Learned estimates of DFT results for real and hypothetical materials (not simulated directly)

Compound & Space group & System & Method & Remark & Result \\
\hline
NaNiPS4 & #140 & - & ML-r²SCAN & - & average lattice thermal conductivity κ_L at 300 K without isotope scattering (Boltzmann transport equation, r2SCAN) 1.31 W/m·K \\
CoAl(110) on HfSiO4(100) (zircon structure) & - & - & ML-r2SCAN+rVV10 with HSE06 band edges & - & Schottky barrier height for electrons 2.63 eV \\
TiRh3/β-Ga2O3(001) Schottky junction & - & - & ML-r²SCAN & - & interface energy E_int 0.78 J/m² \\
La3Pt4Mg4 & I-42m & - & ML-r²SCAN & without LO-TO splitting & highest phonon wavenumber at q = 0 (without LO–TO splitting) 268 cm-1 \\
BiNbO4 & Pnna & Ge on Bi's site & an ML model of the study of a defect (r2SCAN, against HSE06's band edges) & further charges may be stable & formation energy of the defect with the Fermi level at mid-gap, under growth conditions that favour it 1.46 eV \\
K4Cd2GaH12Ir & P1 & - & ML-r²SCAN & - & predicted E_g 2.77 eV \\
Ba2LuInSe5 & #166 & - & ML-evGW0 & - & predicted E_g 2.12 eV \\
Ba7ZrTi6O21 & #146 & - & ML-r²SCAN & without LO-TO splitting & highest phonon wavenumber at q = 0 (without LO–TO splitting) 789 cm-1 \\
Cs12CuIr3At28 & #71 & - & ML-r²SCAN & - & bulk modulus B 10.5 GPa \\
Sc(0001) on Ga2O3(100) (β-gallia structure) & - & - & ML-r2SCAN+rVV10 with HSE06 band edges & - & Schottky barrier height for electrons -0.01 eV \\
amorphous As25Sb23Se52 & - & - & ML-r2SCAN+D3 & a learned potential made the glass & predicted E_g excluding tail states 1.49 eV \\
amorphous Si63H16N9O12 at 2.040 g/cm³ & - & - & ML-r2SCAN+rVV10 & a learned potential made the glass & ΔE_form -0.46 eV/atom \\
bradleyite (Na3Mg(CO3)(PO4)) & - & (11-3) facet & ML-r²SCAN & - & surface formation energy 0.60 J/m² \\
Y2IrO6 & P212121 & - & ML-r2SCAN+rVV10 & - & electron effective mass 9.3 m_0 \\
InAgMgSe2 & #67 & - & ML-r2SCAN+rVV10 & - & m_h* 0.40 m_0 \\
C11H11N3O & P-1 & - & ML-r2SCAN+rVV10 & - & formation enthalpy -0.07 eV/atom \\